Estimated by a model fitted to DFT

Task: estimate the ML-estimated r2SCAN+rVV10 result for WS2(0001) covered by Zr5Ge3(0001) (remark: this method failed a lab check: work of separation).
Answer: ideal work of separation (W_sep) 1.25 J/m^2

Q: What does ML-estimated r2SCAN+rVV10 give for GaSb(110) covered by Ag3PO4(110)?
A: The ideal work of separation (W_sep) is 0.96 J/m^2.

Q: What does ML-estimated r2SCAN+rVV10 give for MgAl2C2(0001) covered by PtSe2(0001) (remark: this method failed a lab check: work of separation)?
A: The ideal work of separation (W_sep) is 0.73 J/m^2.

Q: What does ML-estimated r2SCAN+rVV10 give for SrTiN2(001) covered by ThO2(110)?
A: The ideal work of separation (W_sep) is 1.43 J/m^2.

Q: What does ML-estimated r2SCAN+rVV10 give for SrAgP(10-12) covered by Ti3Al(10-10) (remark: this method failed a lab check: work of separation)?
A: The ideal work of separation (W_sep) is 2.57 J/m^2.

Task: estimate the ML-estimated r2SCAN+rVV10 result for Mo(100) covered by Nb3Se4(10-10).
Answer: ideal work of separation (W_sep) 2.52 J/m^2

Q: What does ML-estimated r2SCAN+rVV10 give for Fe2B(001) covered by CuSe2(010)?
A: The ideal work of separation (W_sep) is 2.6 J/m^2.

Q: What does ML-estimated r2SCAN+rVV10 give for P3112 V6C5(0001) on P-6m2 TaN(11-20)?
A: The ideal work of separation (W_sep) is 4.42 J/m^2.

Task: estimate the ML-estimated r2SCAN+rVV10 result for LaNi2(100) covered by Au(111).
Answer: ideal work of separation (W_sep) 2.89 J/m^2

Q: What does ML-estimated r2SCAN+rVV10 give for YNi2(100) covered by AlTi4N3(0001)?
A: The ideal work of separation (W_sep) is 4.08 J/m^2.

Q: What does ML-estimated r2SCAN+rVV10 give for RbAlF4(001) covered by CdAs2O6(10-10)?
A: The ideal work of separation (W_sep) is 0.41 J/m^2.

Q: What does ML-estimated r2SCAN+rVV10 give for Pnma SrCaGe(100) on Cmce P(010)?
A: The ideal work of separation (W_sep) is 0.94 J/m^2.

Task: estimate the ML-estimated r2SCAN+rVV10 result for V(100) covered by CuAl2(110).
Answer: ideal work of separation (W_sep) 3.93 J/m^2

Q: What does ML-estimated r2SCAN+rVV10 give for MgAu(110) covered by YSi(001)?
A: The ideal work of separation (W_sep) is 1.7 J/m^2.

Task: estimate the ML-estimated r2SCAN+rVV10 result for Sr2Si(001) covered by RuAl2(101).
Answer: ideal work of separation (W_sep) 1.74 J/m^2

Q: What does ML-estimated r2SCAN+rVV10 give for BaSnO3(100) covered by TiC(100) (remark: this method failed a lab check: work of separation)?
A: The ideal work of separation (W_sep) is 2.55 J/m^2.

Task: estimate the ML-estimated r2SCAN+rVV10 result for NiSb(10-11) covered by CaTi2O4(001).
Answer: ideal work of separation (W_sep) 1.82 J/m^2

Task: estimate the ML-estimated r2SCAN+rVV10 result for P6222 NbSi2(10-10) on Pnma LaInO3(001) (remark: this method failed a lab check: work of separation).
Answer: ideal work of separation (W_sep) 2.37 J/m^2

Q: What does ML-estimated r2SCAN+rVV10 give for Ba3As2O8(0001) covered by Ca2Si(100)?
A: The ideal work of separation (W_sep) is 0.94 J/m^2.

Task: estimate the ML-estimated r2SCAN+rVV10 result for Im-3m Na(110) on F-43m GaSb(110) (remark: this method failed a lab check: work of separation).
Answer: ideal work of separation (W_sep) 0.99 J/m^2

Q: What does ML-estimated r2SCAN+rVV10 give for ScNi2(100) covered by YPt3(111)?
A: The ideal work of separation (W_sep) is 3.73 J/m^2.

Q: What does ML-estimated r2SCAN+rVV10 give for Nb2O5(100) covered by CdAs2(110)?
A: The ideal work of separation (W_sep) is 0.74 J/m^2.

Task: estimate the ML-estimated r2SCAN+rVV10 result for WN(0001) covered by YH2(111).
Answer: ideal work of separation (W_sep) 4.4 J/m^2

Q: What does ML-estimated r2SCAN+rVV10 give for ZnPdF6(0001) covered by InP(111)A?
A: The ideal work of separation (W_sep) is 2.65 J/m^2.